Estimated by a model fitted to DFT

Crystal; Theory; Remark; Interface separation energy [J/m²]
P63/mmc Re(10-10) on top of P4/mmm CuAu(101); surrogate r²SCAN+rVV10; -; 3.82
R-3m Y2C(0001) on Pnnm RuAs2(010); surrogate r²SCAN+rVV10; this method failed a lab check: work of separation; 2.79
P6/mmm CoSn(0001) on top of P-421m BaTe3(100); surrogate r²SCAN+rVV10; this method failed a lab check: work of separation; 1.71
Pnnm CrB4(001) on Fm-3m NaI(100); surrogate r²SCAN+rVV10; this method failed a lab check: work of separation; 0.57
R-3m CdCl2(0001) on top of Fm-3m CaO(100); surrogate r²SCAN+rVV10; -; 0.33
I4/mmm TiH2(101) on top of P63/mmc Er(10-11); surrogate r²SCAN+rVV10; -; 2.25
P-3m1 Ni2In3(0001) on I4/mmm Pa(101); surrogate r²SCAN+rVV10; -; 3.06
Fm-3m HoTe(100) on Pm-3m Ti3InN(110); surrogate r²SCAN+rVV10; -; 2.19
P63/mmc Tc(0001) on top of Cmcm CaTi2O4(021); surrogate r²SCAN+rVV10; -; 3.2
I41md TaAs(101) on top of P-3m1 PtSe2(0001); surrogate r²SCAN+rVV10; -; 1.03
Fm-3m TbTe(100) on top of I41/amd Sn(100); surrogate r²SCAN+rVV10; -; 0.93
Pm-3n Nb3Au(100) on Fm-3m Ni(111); surrogate r²SCAN+rVV10; -; 4.08